Machine-learning estimates, not calculations

{"compound": "SrPd5(10-10) (P6/mmm) on a RuAl(110) (Pm-3m) substrate", "method": "ML-predicted r2SCAN+rVV10", "work of separation W_sep [J m⁻²]": 3.75}
{"compound": "GaP(110) (F-43m) on a K2S(110) (Fm-3m) substrate", "method": "ML-predicted r2SCAN+rVV10", "work of separation W_sep [J m⁻²]": 0.66}
{"compound": "Pm-3m ScAl3(111) on Cmcm NiB(010)", "method": "ML-predicted r2SCAN+rVV10", "work of separation W_sep [J m⁻²]": 2.99}
{"compound": "CuAu(101) on CdF2(111) (fluorite structure)", "method": "ML-predicted r2SCAN+rVV10", "remark": "this method failed a lab check: a work of adhesion's change between two substrates", "work of separation W_sep [J m⁻²]": 0.73}
{"compound": "Mo3Ge(111) (Pm-3n) on a RbSmO2(0001) (R-3m) substrate", "method": "ML-predicted r2SCAN+rVV10", "remark": "this method failed a lab check: work of separation", "work of separation W_sep [J m⁻²]": 0.57}
{"compound": "Ta2C(01-11) (P-3m1) on an AlB2(10-12) (P6/mmm) substrate", "method": "ML-predicted r2SCAN+rVV10", "work of separation W_sep [J m⁻²]": 3.34}
{"compound": "Nb2C(201) (Pnma) on a WP2(021) (Cmc21) substrate", "method": "ML-predicted r2SCAN+rVV10", "work of separation W_sep [J m⁻²]": 4.08}
{"compound": "Pm-3m TmAu(110) on Fm-3m LiBr(100)", "method": "ML-predicted r2SCAN+rVV10", "remark": "this method failed a lab check: work of separation", "work of separation W_sep [J m⁻²]": 0.58}
{"compound": "Ni3Sn4(001) (C2/m) on an Ag2F(10-10) (P-3m1) substrate", "method": "ML-predicted r2SCAN+rVV10", "work of separation W_sep [J m⁻²]": 1.68}
{"compound": "ZnV2O6(001) (C2/m) on a MgTa2O6(100) (P42/mnm) substrate", "method": "ML-predicted r2SCAN+rVV10", "work of separation W_sep [J m⁻²]": 1.54}
{"compound": "P63/mmc Ti(0001) on P-3m1 SrMg2Bi2(0001)", "method": "ML-predicted r2SCAN+rVV10", "remark": "this method failed a lab check: work of separation", "work of separation W_sep [J m⁻²]": 1.84}
{"compound": "P4/mbm Ta3B2(111) on Pmmn Cu3Ge(001)", "method": "ML-predicted r2SCAN+rVV10", "work of separation W_sep [J m⁻²]": 4.02}
{"compound": "Cr(100) (Im-3m) on a NbP(001) (I41md) substrate", "method": "ML-predicted r2SCAN+rVV10", "work of separation W_sep [J m⁻²]": 3.56}
{"compound": "R-3 YI3(0001) on I41/amd ScPO4(100)", "method": "ML-predicted r2SCAN+rVV10", "work of separation W_sep [J m⁻²]": 0.23}
{"compound": "La(111) (Fm-3m) on a PbO(100) (Pbcm) substrate", "method": "ML-predicted r2SCAN+rVV10", "remark": "this method failed a lab check: work of separation", "work of separation W_sep [J m⁻²]": 0.75}
{"compound": "MoP(0001) (P-6m2) on a Mo2B(001) (I4/mcm) substrate", "method": "ML-predicted r2SCAN+rVV10", "work of separation W_sep [J m⁻²]": 5.67}
{"compound": "C2/m Ni3Sn4(100) on Pm-3m BaMoO3(100)", "method": "ML-predicted r2SCAN+rVV10", "work of separation W_sep [J m⁻²]": 1.92}
{"compound": "NaF(001) covered by Ce(111)", "method": "ML-predicted r2SCAN+rVV10", "remark": "this method failed a lab check: a work of adhesion's change between two substrates", "work of separation W_sep [J m⁻²]": 0.48}
{"compound": "TiSi2(010) (Cmcm) on a TaSi2(10-11) (P6422) substrate", "method": "ML-predicted r2SCAN+rVV10", "work of separation W_sep [J m⁻²]": 3.56}
{"compound": "Cu3Al(100) (Pmmn) on a V3Sn(110) (Pm-3n) substrate", "method": "ML-predicted r2SCAN+rVV10", "work of separation W_sep [J m⁻²]": 4.09}
{"compound": "Pd7Se4(010) (P21212) on a CdUO4(010) (Cmmm) substrate", "method": "ML-predicted r2SCAN+rVV10", "remark": "this method failed a lab check: work of separation", "work of separation W_sep [J m⁻²]": 0.88}
{"compound": "P42/mnm CoGa3(111) on P63/mmc Li3As(0001)", "method": "ML-predicted r2SCAN+rVV10", "remark": "this method failed a lab check: work of separation", "work of separation W_sep [J m⁻²]": 1.04}
{"compound": "CuSe2(010) (Pnnm) on a BaMoO3(100) (Pm-3m) substrate", "method": "ML-predicted r2SCAN+rVV10", "work of separation W_sep [J m⁻²]": 1.15}
{"compound": "Cmcm V2B3(010) on P63mc InN(11-20)", "method": "ML-predicted r2SCAN+rVV10", "remark": "this method failed a lab check: work of separation", "work of separation W_sep [J m⁻²]": 3.06}
{"compound": "Zr3O(10-11) (R-3c) on a ZnSb(100) (Pbca) substrate", "method": "ML-predicted r2SCAN+rVV10", "remark": "this method failed a lab check: work of separation", "work of separation W_sep [J m⁻²]": 2.51}
{"compound": "KMgF3(100) (Pm-3m) on a NaLuS2(10-14) (R-3m) substrate", "method": "ML-predicted r2SCAN+rVV10", "work of separation W_sep [J m⁻²]": 0.84}
{"compound": "P63/mcm Y5Ge3(10-10) on Pnma ThS2(100)", "method": "ML-predicted r2SCAN+rVV10", "remark": "this method failed a lab check: work of separation", "work of separation W_sep [J m⁻²]": 2.17}
{"compound": "Ta-terminated Ta2B(001) covered by Ti(0001)", "method": "ML-predicted r2SCAN+rVV10", "remark": "this method has passed no lab check, and failed one on pairs that react", "work of separation W_sep [J m⁻²]": 4.66}
{"compound": "Fe(100) (Im-3m) on a PtSe2(0001) (P-3m1) substrate", "method": "ML-predicted r2SCAN+rVV10", "work of separation W_sep [J m⁻²]": 1.83}
{"compound": "Pm-3m SrTl(110) on Im-3m Ta(111)", "method": "ML-predicted r2SCAN+rVV10", "work of separation W_sep [J m⁻²]": 2.14}
{"compound": "CuAl(001) (C2/m) on a WB(112) (I41/amd) substrate", "method": "ML-predicted r2SCAN+rVV10", "work of separation W_sep [J m⁻²]": 2.96}
{"compound": "NdCd(110) (Pm-3m) on a BaSnO3(100) (Pm-3m) substrate", "method": "ML-predicted r2SCAN+rVV10", "remark": "this method failed a lab check: work of separation", "work of separation W_sep [J m⁻²]": 2.44}